Surrogate-model predictions for known or invented materials (not calculations).

ML-r2SCAN+rVV10 with HSE06 band edges gives an Al substitutional on Zn in Zn2MnO4 (space group Fddd) (remark: further charges may be stable) a (+1/0) CTL above the VBM of 2.28 eV. an ML model of a dielectric-dependent hybrid with spin–orbit coupling gives the NaTaO3–SrTiO3 heterointerface, (001) orientation, at the in-plane lattice constant of LSAT (remark: this method failed a lab check) a band offset CBM(SrTiO3) − CBM(NaTaO3) of -0.36 eV.